Surrogate-model predictions

1. C in Fd-3m, Si migration by the interstitial mechanism, diamond-cubic, charge -1: ML-estimated r²SCAN migration barrier 3.98 eV